Crystal, Space group, Case, Method, Remark, Result
cubic Cu₃TaS₄(110)/cubic Ca₃SnO(110) interface, -, -, ML-r2SCAN+rVV10, this method failed a lab check, W_sep 1.40 J/m2
Ba12SrO6(O2)7, I4mm, at 300 K, ML-r2SCAN, -, lattice thermal conductivity κ_l in the absence of isotopic disorder 1.22 W/mK
Ca₃Ge₂PbF₁₈, "P2₁2₁2₁, No. 19", temperature: 300 K, ML-r2SCAN+U, -, lattice thermal conductivity κ_l in the absence of isotopic disorder 0.88 W/mK
a-Al₂O₃ with a Fe₃Ca metal gate, -, -, ML-r2SCAN, a learned potential made the glass, work of separation with slabs frozen at the interface geometry 2.20 J/m2